According to ML-r²SCAN, Ca8GePb7O24 (space group R3c, rhombohedral) has a mass-specific isochoric heat capacity at 298 K of 0.37 J/g·K.

At the ML-r²SCAN level, LiRhP4O12 (space group P21) shows a mass-specific isochoric heat capacity at 298 K of 0.65 J/g·K.

At the ML-r2SCAN+rVV10 level, Ba4ZrAs4 (space group Pbcn, orthorhombic) shows a mass-specific isochoric heat capacity at 298 K of 0.23 J/g·K.

At the ML-r²SCAN level, K2ZrSe3 (space group C2/m) shows a mass-specific isochoric heat capacity at 298 K of 0.36 J/g·K.

At the ML-r2SCAN+rVV10 level, CaAgP (space group P63/mmc) shows a mass-specific isochoric heat capacity at 298 K of 0.39 J/g·K.

According to ML-r2SCAN+rVV10, Sr4ZrAs4 (space group P4_2/nmc, tetragonal) has a mass-specific isochoric heat capacity at 298 K of 0.29 J/g·K.

At the ML-r²SCAN level, Ge2GaP (space group I-42d) shows a mass-specific isochoric heat capacity at 298 K of 0.37 J/g·K.

According to ML-r2SCAN+rVV10, Ca3MgGe4Te8 (space group P6_3mc, hexagonal) has a mass-specific isochoric heat capacity at 298 K of 0.27 J/g·K.

At the ML-r²SCAN level, Cu2CaSiTe4 (space group I-42m) shows a mass-specific isochoric heat capacity at 298 K of 0.27 J/g·K.

At the ML-r²SCAN level, Ra2Fe3O9 (space group I23) shows a mass-specific isochoric heat capacity at 298 K of 0.37 J/g·K.

According to ML-r2SCAN+U, BaInCuCoO5 (space group P4mm) has a mass-specific isochoric heat capacity at 298 K of 0.40 J/g·K.

At the ML-r²SCAN level, B3AlAs4 (space group P-43m, cubic) shows a mass-specific isochoric heat capacity at 298 K of 0.42 J/g·K.